crystal & symmetry & method & result \\
\hline
Al$_3$Cu & P2$_1$/m & ML-DFT-r2SCAN & real permittivity ε′ at 633 nm -26.6 \\
ScGa3Si2 & C2/m & ML-DFT-r2SCAN & figure of merit ρλ along the optimal transport axis 15.3 ×10⁻¹⁶ Ω m² \\
MnLa$_2$BaSe$_5$ & I4/mcm & ML-r²SCAN and HSE06 & refractive index (RI) 2.64 \\
TiBa$_2$S$_4$ & P$\bar{1}$ & ML-r²SCAN shifted to the HSE06 gap & n at 589 nm 2.44 \\